Estimated by a model fitted to DFT

| Compound | Space group | System | Method | Result |
|---|---|---|---|---|
| ferroelectric orthorhombic HfO2 | - | Li_Hf-Y_Hf pair | ML-HSE06 | energy lowering upon pairing, Li_Hf(+1) + Y_Hf(-1) → Li_Hf–Y_Hf(0) 1.01 eV |
| 4H-SiC | P63mc | Sc_Si-Mn_i pair | ML-estimated HSE06 | pair binding energy for a Fermi level at mid-gap 1.19 eV |